(001) Pt8Co3Os surface (P4/mmm) by ML-r2SCAN => γ_surf 1.83 J m-2
(10-14) LiBiTeS surface (R3m) by ML-r²SCAN+rVV10 => γ_surf 0.40 J m-2
(101) MgTaN2 surface (I4_1/amd) by ML-r²SCAN+rVV10 => γ_surf 2.04 J m-2
(110) Mn5W3 surface (P4/mmm) by ML-r2SCAN => γ_surf 2.37 J m-2
(01-18) Sc2SnNbRu4 surface (R-3m) by ML-r2SCAN => γ_surf 2.18 J m-2
(100) LaPt2Ga2 surface (P4/nmm) by ML-r2SCAN => γ_surf 1.17 J m-2
(0001) PbMnS2 surface (P6_3/mmc) by ML-r2SCAN => γ_surf 0.30 J m-2
(120) CaPoO3 surface (Pna2_1) by ML-r2SCAN => γ_surf 0.71 J m-2
(201) LaSnRh surface (Pnma) by ML-r2SCAN => γ_surf 1.03 J m-2
(310) HgCN2 surface (I-42d) by ML-r²SCAN+rVV10 => γ_surf 0.35 J m-2
(10-1) GeTaTe6 surface (C2/m) by ML-r²SCAN+D4 => γ_surf 0.17 J m-2
(100) SrCoIn surface (Pnma) by ML-r2SCAN => γ_surf 0.76 J m-2